Estimates, from a fitted model

Columns: ML-estimated mean atomic volume [Å³]; ML-estimated total thermal conductivity [W/(m K)]
Ca2SbTaO6, 13.6 1.46
NiH4C6O2N2, 11.1 3.02
GdSi2Pd2, 17.0 26.3
Nd4P6H3C3O18, 13.2 1.82
Fd-3m Al2NiS4, 17.7 3.00
Ca0.2Fe0.8O, 10.8 4.01
Ge6Bi8N2O29, 14.5 1.33
AsS7BrF6, 21 0.97
Bi2SePIO11, 14.4 0.98
Pnma K2CuSeBr2O4, 21 0.98
Zr0.8Ti0.2Ir3Si4, 14.3 5.00
Ca2GaGeN, 20 2.65
Yb2Bi, 32 1.42
RhCuW2O8, 11.2 3.00
Fe4Ti3O12, 10.7 5.8
YCu3, 16.3 30.1
EuInAu2, 22 21.0
Ba2NdBiO6, 16.5 1.90
Na2WC2, 17.2 8.7
Ba2EuSi3O9F, 14.6 2.57
Gd7CoCl12, 27 1.09
Cs2Ba3Nb2Cu3F24, 15.7 0.85
Na5Nd2Sb3O13 (P2_1, #4), 13.7 1.90
TbRh0.8Bi0.2O3, 12.1 2.12
Rb3P7, 31 1.18
Si2K, 26 4.37
Te9H3BCl4F2Cs2, 29 0.492
HoZn4Cu3O12, 10.3 3.60
CsTeF5, 19.7 0.62
RbH3C4O4Br4, 18.2 1.33
CsCrO2, 17.7 2.66
La2Fe12P7, 13.3 2.99